A machine-learned model estimated all of the following values to approximate the stated functional; they are not calculations or measurements. Some random noise has been added.

For the binding energy (neutral pair relative to its separate neutral parts, positive if bound) for the nearest-neighbour configuration of substitutional Fe on the Zr site and one B atom in an interstitial position in ZrO2, the surrogate HSE06 value is 5.90 eV.
Going by surrogate HSE06, the neutral-pair binding energy (positive when the pair is more stable than its separate neutral parts) for a pair of adjacent defects in bulk 2H-MoS2 comprising substitutional N on the S site and W at a site normally held by Mo should be 0.11 eV.
For zinc-blende CdTe containing a single Li interstitial and Zn at an interstitial site as nearest neighbours, the surrogate HSE06 pair dissociation energy (energy needed to split the neutral pair into isolated neutral defects) is 0.6 eV.
The predicted binding energy (drop in energy from two distant neutral defects to one neutral pair) for the first-neighbour pair formed by one Sc atom in an interstitial position and a single As atom replacing O in BeO, using surrogate HSE06, is about 5.54 eV.
The surrogate HSE06 value of the neutral binding energy (referenced to the two isolated neutral defects, positive if pairing is favoured) for a complex of an added Au atom on top of the layer and a single vanadium adatom at nearest-neighbour separation in monolayer WSe2 is about 1.9 eV.
The surrogate HSE06 prediction for the binding energy (cost of moving the two defects far apart, all species neutral) of a pair of adjacent defects in GeO2 (P42/mnm) comprising Al on the Ge sublattice and Na on the Ge sublattice is about -0.8 eV.
